Likewise, Cu0.9995Pd0.0005O possesses an ML-estimated fundamental band gap of 2.18 eV.

Likewise, Pr2MnCoO6 possesses an ML-estimated fundamental band gap of 1.04 eV.

Likewise, BaIn2SiSe6 possesses an ML-estimated fundamental band gap of 2.49 eV.

Likewise, Mn3S3.8Se0.2 (Fd-3m) possesses an ML-estimated fundamental band gap of 1.43 eV.

Likewise, Ag2SrSi0.99Sn0.01Se4 possesses an ML-estimated fundamental band gap of 1.56 eV.

Likewise, H13P4Br3N10 possesses an ML-estimated fundamental band gap of 5.98 eV.

Likewise, Ni2TeMoSe7 possesses an ML-estimated fundamental band gap of 0.10 eV.

Likewise, Gd2.28Sc1.72S6 possesses an ML-estimated fundamental band gap of 2.20 eV.

Likewise, AuCl1.8Br1.2 possesses an ML-estimated fundamental band gap of 1.63 eV.

Likewise, CuAl0.8Cr0.2O2 possesses an ML-estimated fundamental band gap of 3.03 eV.

Likewise, Ba1.92Sr0.08CoO6H6 possesses an ML-estimated fundamental band gap of 3.14 eV.

Likewise, EuInO3 possesses an ML-estimated fundamental band gap of 2.77 eV.